Q: What does ML-r2SCAN give for AcPtBi in F-43m?
A: The luminous transmittance of a 10 nm thick film is 25 %.

Task: estimate the ML-r²SCAN shifted to the HSE06 gap result for Cs2Ir(IO3)6 in R-3.
Answer: direct absorption onset at α = 10 μm⁻¹ 3.6 eV